Approximate values from a learned model for known or invented materials

MoRh₂Pd in Pmmn, paired Pd-on-Rh and Rh-on-Pd antisites, charge: 0 by ML-r²SCAN -> site-exchange energy for two neighboring atoms 0.00 eV
(10-1)-oriented HfCr₄O surface in C2/c by ML-r²SCAN+rVV10 -> workfunction 3.86 eV
NiZn₈ in I4/mmm by ML-r²SCAN -> Drude plasma frequency 8.00 eV
ZnWO₄ (010) covered by Pd (001) by ML-r²SCAN+rVV10 with HSE06 band edges -> Φ_Bn 1.04 eV
(111)-oriented Zr₆Rh₇Ag₁₆ surface in Fm-3m by ML-r²SCAN -> r2SCAN E_ad(CO) -2.23 eV
ML HfSe₂/Au (100) interface by ML-r²SCAN+rVV10 with HSE06 band edges (remark: this method failed a lab check) -> Φ_Bn 0.27 eV
amorphous silicon calcium zinc oxide (Ca/(Si+Ca+Zn) = 0.25, Zn/(Si+Ca+Zn) = 0.08) by ML-r²SCAN+rVV10 (remark: a learned potential made the glass) -> elastic modulus 67 GPa
ML ZrNCl/AuIn₂ (111) interface by ML-r²SCAN+rVV10 -> unrelaxed work of adhesion 0.29 J/m²
amorphous yttrium aluminum hafnium oxide (Al/(Y+Al+Hf) = 0.17, Hf/(Y+Al+Hf) = 0.15) by ML-r²SCAN+rVV10 (remark: a learned potential made the glass) -> formation energy relative to the pure elements -3.74 eV atom⁻¹
Sr₄AlRuO₈ in Cmmm by ML-r²SCAN and HSE06 -> ion-clamped dielectric constant 4.37
K2SeO3 in P-1 by ML-r²SCAN+rVV10 -> effective mass of a hole (m*_h) 6.5 m0
amorphous Ta93Hf4Si3 oxide by ML-r²SCAN with HSE06's shift (remark: a learned potential made the glass; this method failed a lab check) -> predicted Tauc optical gap 4.69 eV